Every entry in this file is a machine-learned estimate of what the listed functional would return, not a calculated or measured result. Some random noise has been added.

Estimated relaxed interfacial work of separation for Au(111) on tungsten carbide-type MoC(10-10) with Mg at 1/4 monolayer coverage trapped beneath the film (remark: not checked against measurements) (ML-estimated r2SCAN): 1.1 J/m².
With exchange and correlation described by ML-estimated r2SCAN, the work of separation after relaxation for Au(001) deposited over H at an areal density of 11.7 nm^-2 on FeB-type TiSi(110) (remark: not checked against measurements) is about 1.1 J/m².
Within ML-estimated r2SCAN+rVV10, the relaxed adhesion energy (work per area to split the interface, minimized over which surface keeps the impurity) for a layer of Sr(111) on a substrate of W-ended WC(0001) (tungsten carbide structure) with H at a coverage of 0.86 ML sandwiched between them (remark: this method has passed no lab check, and failed one on pairs that react) comes to 2.0 J/m2.
The work of separation after relaxation that ML-estimated r2SCAN+rVV10 assigns to Sr(001) on orthorhombic perovskite-type LaScO3(100) with Cl at 5.1 atoms per nm² where the two meet (remark: this method failed a lab check: a work of adhesion's change between two substrates) is 0.8 J/m2.
Question: For an interface holding 4.9 atoms/nm² of O between In(101) and C54-type TiSi2(010) (remark: not checked against measurements), what is the relaxed separation work in ML-estimated r2SCAN? Answer: 0.92 J/m2.
The ML-estimated r2SCAN value of the relaxed work of adhesion for the W(110)/SrO-ended SrTiO3(001) (cubic perovskite structure) boundary decorated with 11.5 atoms/nm² of N (remark: not checked against measurements) is about 1.4 J/m².
ML-estimated r2SCAN+rVV10 puts the relaxed separation work (lower of the values for leaving the impurity on the film or on the substrate) for W(110)/anti-CdI2-type Nb2C(0001) with 10.6 atoms of O per square nanometre between film and substrate (remark: this method has passed no lab check, and failed one on pairs that react) at about 2.06 J/m2.
Question: For TiAl(101) on Ta2C(01-12) (anti-CdI2 structure) with N at a dose of 8.8e14 cm^-2 where the two meet (remark: not checked against measurements), what is the work of separation after relaxation in ML-estimated r2SCAN? Answer: 2.89 J/m².
With ML-estimated r2SCAN+rVV10, the work of adhesion (energy per area to part the interface into relaxed surfaces, leaving the impurity where the energy is lower) for the Ni(111)/rhombohedral trifluoride-type AlF3(11-20) junction incorporating 7.2 atoms of Zr per square nanometre (remark: this method failed a lab check: a work of adhesion's change between two substrates) is 1.3 J/m².
